# Learned estimates of DFT results

Compound & Theory & Remark & Metal gate effective work function [eV] \\
\hline
TiZr on amorphous ZrO2 with 2 O/nm² between them & ML-r2SCAN & a learned potential made the glass; this method failed a lab check & 3.61 \\
crystalline Ni3W on amorphous Al2O3 & ML-r2SCAN & a learned potential made the glass; this method failed a lab check & 4.55 \\
a-Al$_{2}$O$_{3}$–ZrV interface & ML-r2SCAN & a learned potential made the glass; this method failed a lab check & 3.61 \\
a-HfO$_{2}$–MgHf interface & ML-r2SCAN & a learned potential made the glass; this method failed a lab check & 3.32 \\
TiNi on amorphous ZrO2 & ML-r2SCAN & a learned potential made the glass; this method failed a lab check & 3.83 \\
a-Al$_{2}$O$_{3}$–Ag$_{3}$Mo interface & ML-r2SCAN & a learned potential made the glass; this method failed a lab check & 4.10 \\
Co3Ta on amorphous SiO2 & ML-r2SCAN & a learned potential made the glass; this method failed a lab check & 4.19 \\
a-Al$_{2}$O$_{3}$–crystalline Ti$_{3}$HfC$_{4}$ interface, with 2 O/nm² at the interface & ML-r2SCAN & a learned potential made the glass; this method failed a lab check & 3.56 \\
LaCd on amorphous Al2O3 & ML-r2SCAN & a learned potential made the glass; this method failed a lab check & 3.41 \\
a-Al$_{2}$O$_{3}$–crystalline RuTi interface & ML-r2SCAN & a learned potential made the glass; this method failed a lab check & 4.12 \\
a-Al$_{2}$O$_{3}$–Os$_{3}$Sr interface & ML-r2SCAN & a learned potential made the glass; this method failed a lab check & 3.30 \\
a-Al$_{2}$O$_{3}$–MoTi interface & ML-r2SCAN & a learned potential made the glass; this method failed a lab check & 3.83 \\
a-HfSiO$_{4}$–OsSb interface, with 4.5 O/nm² at the interface & ML-r2SCAN & a learned potential made the glass; this method failed a lab check & 5.07 \\
a-Al$_{2}$O$_{3}$–Rh$_{3}$Ta interface, with 7 O/nm² at the interface & ML-r2SCAN & a learned potential made the glass; this method failed a lab check & 5.78 \\
a-ZrO$_{2}$–Rh$_{3}$V interface & ML-r2SCAN & a learned potential made the glass; this method failed a lab check & 4.50 \\
a-ZrO$_{2}$–crystalline Zr$_{3}$MoC$_{4}$ interface & ML-r2SCAN & a learned potential made the glass; this method failed a lab check & 4.04 \\
a-Al$_{2}$O$_{3}$–crystalline Mo$_{3}$WC$_{4}$ interface & ML-r2SCAN & a learned potential made the glass; this method failed a lab check & 4.23 \\
largely disordered CuNb on amorphous Al2O3 with 2 O/nm² between them & ML-r2SCAN & a learned potential made the glass; this method failed a lab check & 4.12 \\
a-Al$_{2}$O$_{3}$–Mg$_{3}$La interface & ML-r2SCAN & a learned potential made the glass; this method failed a lab check & 3.38 \\
a-Al$_{2}$O$_{3}$–Mo$_{3}$Cu interface, with 4.5 O/nm² at the interface & ML-r2SCAN & a learned potential made the glass; this method failed a lab check & 4.62 \\
a-HfSiO$_{4}$–crystalline MoNbC$_{2}$ interface & ML-r2SCAN & a learned potential made the glass; this method failed a lab check & 4.51 \\
largely disordered Zr3Pt on amorphous Al2O3 & ML-r2SCAN & a learned potential made the glass; this method failed a lab check & 3.66 \\
a-HfO$_{2}$–crystalline Ag$_{3}$Ti interface & ML-r2SCAN & a learned potential made the glass; this method failed a lab check & 3.89 \\
Nb3Zr on amorphous HfSiO4 with 7 O/nm² between them & ML-r2SCAN & a learned potential made the glass; this method failed a lab check & 4.14 \\
a-ZrO$_{2}$–Fe$_{3}$Si interface & ML-r2SCAN & a learned potential made the glass; this method failed a lab check & 4.26 \\
a-HfSiO$_{4}$–crystalline W$_{3}$Tl interface, with 2 O/nm² at the interface & ML-r2SCAN & a learned potential made the glass; this method failed a lab check & 4.51 \\
a-HfSiO$_{4}$–Zn$_{3}$Ni interface, with 2 O/nm² at the interface & ML-r2SCAN & a learned potential made the glass; this method failed a lab check & 4.61 \\
a-HfSiO$_{4}$–Rh$_{3}$Ni interface & ML-r2SCAN & a learned potential made the glass; this method failed a lab check & 4.90 \\
crystalline W3MoN4 on amorphous HfSiO4 with 2 O/nm² between them & ML-r2SCAN & a learned potential made the glass; this method failed a lab check & 4.91 \\
largely disordered BaLa on amorphous HfO2 & ML-r2SCAN & a learned potential made the glass; this method failed a lab check & 3.26 \\
a-SiO$_{2}$–BaGe interface & ML-r2SCAN & a learned potential made the glass; this method failed a lab check & 2.82 \\
crystalline Pd3ZrC4 on amorphous ZrO2 with 2 O/nm² between them & ML-r2SCAN & a learned potential made the glass; this method failed a lab check & 3.97 \\